## Ra$_{2}$Ta$_{2}$BiRhO$_{10}$ (P6$_{3}$)
ML-r²SCAN results
electron effective mass m*: 2.8 mₑ

## BaMgGe (barium magnesium germanide) (P2$_{1}$3)
ML-r²SCAN results
electron effective mass m*: 0.66 mₑ